Predictions of a model fitted to DFT for real and hypothetical materials (not simulated directly).

With ML-r2SCAN+rVV10, we obtain for a Hf(10-11) [P6_3/mmc]/BN(110) [F-43m] junction (remark: this method failed a lab check) an ideal work of separation of 3.17 J/m². With ML-r2SCAN+U+rVV10, we obtain for CsTl2Fe4BiCl19 (P2/c) (at 300 kelvin) a κ_lat without phonon-isotope scattering of 0.35 W m⁻¹ K⁻¹. Calculations on a dilute Co solute in Au (Fm-3m) with ML-DFT (r2SCAN) yield a dissolution energy from the elemental solute of 0.64 eV. With ML-DFT (r2SCAN), we obtain for Nb3RuB7 (Cmcm) a shear modulus μ of 199 GPa. Calculations on a Zr_Dy center in KDyS2 (R-3m) with ML-DD-RSH-CAM (remark: further charges may be stable; 4f levels left out) yield a (+1/0) level relative to the valence band maximum of 3.14 eV. Calculations on the MgW6Se8(10-11) surface (R-3) with ML-DFT (r2SCAN) yield an E_ads(H) from r2SCAN of 0.15 eV. Calculations on the Ga2HfO5(2 1 1) surface (P-43m) with ML-DFT (r2SCAN) yield an E_vac − E_VBM of 7.02 eV. With ML-DFT (r2SCAN), we obtain for an isolated V impurity in fcc aluminum a dissolution energy from the elemental solute of -0.74 eV. Calculations on PdBi2 on GaN(10-10) with ML-DFT (r2SCAN) yield an energy per unit interface area of 1.67 J/m². With ML-r2SCAN+rVV10, we obtain for bilayer CrSiTe3 (remark: this method failed a lab check) a W_sep of 0.274 J/m². With ML-r2SCAN+rVV10 with HSE06 band edges, we obtain for the Hf(10-11) [P6_3/mmc]/K2PtCl6(111) [Fm-3m] contact (remark: this method failed a lab check) an electron injection barrier of 0.34 eV. Calculations on the Ca2PbCl6(10-11) surface (P-31m) with ML-r2SCAN+rVV10 yield an E_vac − E_VBM of 7.37 eV. With ML-DFT (r2SCAN), we obtain for La2Y6Co (F-43m) an estimated electronic band gap of 0.00 eV. Calculations on Ca2MnTi2Si3O13 (P2_1/m) with ML-r2SCAN+U yield an electron effective mass m* of 11.8 m₀. Calculations on the Ba–Mg antisite pair in Ba4MgO5 (I4) (charge: 0) with ML-DFT (r2SCAN) yield a close anti-site pair energy of 1.16 eV. With ML-r2SCAN+rVV10, we obtain for C12H15NO4 (P-1) an electron effective mass m* of 7.2 m₀. Calculations on a PdCoO2(0001) [R-3m]/RuGe(110) [P2_13] junction with ML-r2SCAN+rVV10 (remark: this method failed a lab check) yield an ideal work of separation of 4.64 J/m². Calculations on the ZnAl5Si(10-14) surface (R3m) with ML-BEEF-vdW, on RPBE's structures yield a BEEF-vdW hydrogen adsorption energy E_ads of 0.04 eV. With ML-DFT (r2SCAN), we obtain for the HfTi2B6(01-18) surface (R-3m) a surface energy σ of 3.36 J/m². With ML-DFT (r2SCAN), we obtain for the (100) surface of LaAuAl (Pnma) a surface energy σ of 1.13 J/m². With ML-r2SCAN and r2SCAN+rVV10, we obtain for Ca3GaN3 (Cmce) a static dielectric constant κ of 16.2. Calculations on MgAs2Se2S2 (P6_3mc) with ML-hybrid DFT (HSE06) yield an estimated electronic band gap of 1.21 eV. With ML-DFT (r2SCAN), we obtain for Cs3Er3ZnHg2Te9 (Cmcm) a lattice contribution to the thermal conductivity at 300 K (directional average, single isotope per element, r2SCAN + BTE) of 0.51 W m⁻¹ K⁻¹. With ML-r2SCAN+rVV10, we obtain for P63/mmc InSe(0001) on Fd-3m LaRu2(111) (remark: this method failed a lab check) an ideal work of separation of 1.52 J/m².